Learned estimates of DFT results for real and hypothetical materials:

Li<sub>2</sub>Be<sub>7</sub>Si<sub>2</sub>Se<sub>2</sub>O<sub>18</sub> (space group #129), O vacancy defect (VO) / ML-r2SCAN with HSE06 band edges (remark: further charges may be stable) / charge-state transition level (0/+) referenced to the VBM: 1.6 eV
CsAcTe<sub>2</sub> (space group #194), Ba at the Cs position (BaCs) / ML-HSE06 (remark: further charges may be stable) / charge-state transition level (0/+) referenced to the VBM: 2.4 eV
In3GaP4 (space group I-42m), Ga on In's site / ML-DD-RSH-CAM (remark: further charges may be stable) / charge-state transition level (0/+) referenced to the VBM: 0.0 eV
CdBeTe2 (space group Cm), interstitial Te / ML-r2SCAN+rVV10 with HSE06 band edges (remark: further charges may be stable) / charge-state transition level (0/+) referenced to the VBM: 0.3 eV
yttrium niobate (YNbO<sub>4</sub>) (space group #141), O vacancy defect (VO) / ML-r2SCAN with HSE06 band edges (remark: further charges may be stable) / charge-state transition level (0/+) referenced to the VBM: 3.8 eV
WTeO<sub>6</sub> (space group #74), native O interstitial (O<sub>i</sub>) / ML-r2SCAN with HSE06 band edges (remark: further charges may be stable) / charge-state transition level (0/+) referenced to the VBM: 2.1 eV
Cd<sub>2</sub>PbSe<sub>3</sub> (space group #44), Se on the Cd site (SeCd) / ML-r2SCAN+rVV10 with HSE06 band edges (remark: further charges may be stable) / charge-state transition level (0/+) referenced to the VBM: 0.2 eV
lanthanum phosphate (LaPO<sub>4</sub>) (space group #180), O on the P site (OP) / ML-r2SCAN with HSE06 band edges (remark: further charges may be stable) / charge-state transition level (0/+) referenced to the VBM: 2.0 eV